{"compound": "In2V3N", "space_group": "P4_132", "system": "(211) face", "method": "ML-r2SCAN meta-GGA", "surface energy [J/m2]": 1.23}
{"compound": "BaTi4O9", "space_group": "P321", "system": "Cl on O's site", "method": "ML-r2SCAN with HSE06 band edges", "remark": "further charges may be stable", "transition level above valence band (0/-1) [eV]": 4.18}
{"compound": "amorphous aluminum magnesium silicon oxide (Al0.58Mg0.29Si0.13O1.42)", "method": "ML-r2SCAN meta-GGA", "remark": "a learned potential made the glass", "formation energy [eV/atom]": -3.03}
{"compound": "La2Pd3Ga9", "space_group": "P-6m2", "method": "ML-r2SCAN meta-GGA", "formation energy [eV/atom]": -0.66}
{"compound": "amorphous Y29Ta28Hf24Sb19 oxide", "method": "ML-r2SCAN meta-GGA", "remark": "a learned potential made the glass", "static dielectric constant": 17.5}
{"compound": "InP/GaAs0.875Sb0.125 on InP(001)", "method": "ML-HSE06 with spin–orbit coupling", "remark": "this method failed a lab check", "hole barrier from the first layer into the second [eV]": -0.69}
{"compound": "silver chloride (110)/lanthanum borate (101) stack", "method": "ML-r2SCAN+rVV10 with HSE06 band edges", "valence offset (film less substrate) [eV]": 1.46}
{"compound": "Tb2ScInSe6", "space_group": "Pc", "method": "ML-r2SCAN+rVV10", "mean electron effective mass [m_e]": 0.91}
{"compound": "Pnma PtSi(100) on I41/amd ThSiO4(100)", "method": "ML-r2SCAN+rVV10 with HSE06 band edges", "remark": "this method failed a lab check", "electron barrier [eV]": 2.54}
{"compound": "H12C6BrNO5", "space_group": "C2/c", "method": "ML-r2SCAN meta-GGA", "electronic permittivity": 2.57}
{"compound": "Nb2TiGe2", "space_group": "P4/mbm", "system": "(110) face", "method": "ML-r2SCAN meta-GGA", "surface energy [J/m2]": 2.15}
{"compound": "AgNbO3/CaHf0.5Ti0.5O3 on NaNbO3(001)", "method": "an ML model of a dielectric-dependent hybrid with spin–orbit coupling", "remark": "this method failed a lab check", "hole barrier from the first layer into the second [eV]": 1.21}
{"compound": "Ti3O3N2", "space_group": "C2/m", "system": "substitutional manganese impurity at the titanium site", "method": "an ML model of the study of a defect (r2SCAN, against HSE06's band edges)", "remark": "further charges may be stable", "defect's formation energy in mid-gap, under the growth that favours it [eV]": 0.87}
{"compound": "CoMgRaF6", "space_group": "C2/c", "system": "(31-1) face, from the bulk band edges", "method": "ML-HSE06 hybrid DFT", "ionization energy [eV]": 6.78}
{"compound": "Re2KCs3O6", "space_group": "Aem2", "method": "ML-r2SCAN meta-GGA", "estimated band gap [eV]": 1.72}
{"compound": "Zn13Ta6Am2SrO32", "space_group": "Pnma", "method": "ML-r2SCAN meta-GGA", "formation energy [eV/atom]": -2.44}